Estimated by a model fitted to DFT

Formula	Functional	Work of separation [J/m²]
P4/mmm CoPt(001) on Pbcn Mo2C(101)	surrogate r2SCAN+rVV10	4.44